ML-r2SCAN+rVV10 gives Cu2HgSiTe4(001) (I-42m) with a LaScO3(100) (Pnma) overlayer (remark: this method failed a lab check) a work of separation of 0.66 J/m².

ML-r2SCAN predicts that the O–W antisite pair in BaWO3F2 in Pbcm, orthorhombic (charge: 0) has an energy to exchange two nearby atoms of 9.39 eV.

ML-r2SCAN predicts that amorphous Pb65Ba35 oxide (remark: a learned potential made the glass) has a static dielectric constant of 15.7.

ML-r2SCAN predicts that SrCrRhO4 in Pnma (at 300 K) has an isotopically pure lattice thermal conductivity of 13.1 W/(m K).

ML-r2SCAN gives Ce5Ge3C in Pm, monoclinic a plasma frequency of 0.84 eV.

ML-r2SCAN predicts that BaNi3 in P6_3/mmc, hexagonal has a predicted band gap of 0.00 eV.

ML-r2SCAN+rVV10 gives Sb(0001) on top of HfSiO4(100) (remark: this method failed a lab check) a work of separation of 0.35 J/m².

ML-DD-RSH-CAM gives Te-site I in CaAg2Te2 in Pnma, orthorhombic (remark: further charges may be stable) a transition level above valence band (+1/0) of 1.51 eV.

an ML model of a learned potential predicts that non-crystalline Si0.64Ta0.19Al0.17O2.01 has a density of 3.17 g/cm³.

ML-PBEsol with spin–orbit coupling predicts that Mo2Sb in P4/nmm, tetragonal has a resistivity at 300 K of 54 μΩ cm.

ML-r2SCAN+rVV10 with HSE06 band edges predicts that Pm-3m HoRh(110) on P-3m1 CaZn2P2(0001) (remark: this method failed a lab check; 4f levels left out) has an electron barrier of 0.68 eV.

ML-HSE06 predicts that a Ca-on-Gd antisite in CaGd2ZrO6 in R3, rhombohedral (remark: further charges may be stable) has a transition level above valence band (0/-1) of 0.63 eV.

ML-r2SCAN+U gives Ni2IrO5 in C2/c, monoclinic a predicted band gap of 0.00 eV.

ML-r2SCAN predicts that CaMg3B6Ir2 in Cmm2, orthorhombic has a resistivity at 300 K of 48 μΩ cm.

ML-r2SCAN predicts that amorphous Ti48Nb39W13 oxide (remark: a learned potential made the glass) has a static dielectric constant of 24.3.

ML-r2SCAN predicts that Sr6Nb2O11 in P1, triclinic (remark: without LO-TO splitting) has a highest zone-center phonon frequency of 771 cm⁻¹.